Estimated by a model fitted to DFT

With surrogate r²SCAN+rVV10, we obtain for the Ni₂Si(101) (Co2Si type)–Cu(111) interface (remark: this method has passed no lab check, and failed one on pairs that react) a work of separation of 3.47 J/m2. With surrogate r²SCAN+rVV10, we obtain for P4/mmm MnIr(112) on Cmcm YGe(010) a work of separation of 3.39 J/m2. With surrogate r²SCAN+rVV10, we obtain for Ti₂GaN(0001) [P6₃/mmc] deposited on Mo₃Ge(100) [Pm3̄n] a work of separation of 4.9 J/m2. Calculations on Pt(111) [Fm3̄m] deposited on Co₂B(211) [I4/mcm] with surrogate r²SCAN+rVV10 yield a work of separation of 4.72 J/m2.